Rough figures, taken from calculations and perturbed at random.

For the electron Schottky barrier of YSi on top of Si(111), with segregated Ge (remark: this method failed its lab check), approximate r2SCAN with HSE06 band edges yields 0.77 eV.
The approximate DFT (r2SCAN) functional places the dopant segregation energy (interface minus Ge bulk) for substitutional Te on Ge or Si sites at the Ge/Si(110) interface (impurity sheet density 0.8×10¹⁴ cm⁻²) at about 0.11 eV.
Question: For bromine interstitial migration in anatase titania (I4$_1$/amd, q=-1), what is the migration barrier in the (0 0 1) plane in approximate DFT (r2SCAN)? Answer: 0.84 eV.
The approximate hybrid DFT (HSE06) data give the complex binding energy (neutral defects, positive if bound) for Al on Hf's site next to Si on Hf's site in HfZrO4 (Pc, an ordered alloy) as 0.4 eV.
Applied to the Ti(11-20)/monolayer GeSe junction (remark: the sheet didn't stay whole), approximate r2SCAN+rVV10 gives the unrelaxed interfacial cleavage energy as about 6.36 J/m².
The barrier to migration in the [0 0 1] direction obtained with approximate DFT (r2SCAN) for fluorine interstitial migration in α-quartz germania (P3$_1$21, q=-1) is 0.89 eV.
Within the approximate hybrid DFT (HSE06) approximation, the transition level ε(+/0) measured from the VBM for a complex of magnesium incorporated on the silicon sublattice and the hydrogen interstitial in 4H-silicon carbide (P6$_3$mc) takes the value about 0.67 eV.
According to approximate hybrid DFT (HSE06), the 3D migration barrier for manganese interstitial migration in rock-salt magnesia (Fm-3m, q=+2, unpaired electrons: 5) equals about 0.55 eV.
In the case of the Si$_{0.5}$Ge$_{0.5}$/Si(111) heterojunction with Ga on an interfacial Ge or Si site (impurity sheet density 1.95×10¹⁴ cm⁻²) (remark: the alloy is an ordered stand-in), the partition energy ΔE$_{part}$ (Si$_{0.5}$Ge$_{0.5}$ − Si) from approximate DFT (r2SCAN) is about -0.28 eV.
Density functional theory with approximate dielectric-dependent hybrid + SOC puts the valence band lineup (BaTiO$_3$ measured from Sr$_{0.5}$Pb$_{0.5}$Zr$_{0.25}$Sn$_{0.75}$O$_3$) for a BaTiO$_3$/Sr$_{0.5}$Pb$_{0.5}$Zr$_{0.25}$Sn$_{0.75}$O$_3$ heterostructure on BaTiO$_3$(001) at about -0.11 eV.
If you need the 3D migration energy E$_m$ (upper bound) for tin interstitial migration in monoclinic zirconium dioxide (P2$_1$/c, q=+4), approximate DFT (r2SCAN) gives 2.3 eV.
With approximate DFT (r2SCAN), the impurity segregation energy (interface minus bulk GaAs) for the Ge-for-Al or Ge-for-Ga substitution at the heterointerface of Al$_{0.5}$Ga$_{0.5}$As on (001)-oriented GaAs (impurity sheet density 0.78×10¹⁴ cm⁻²) is -0.03 eV.
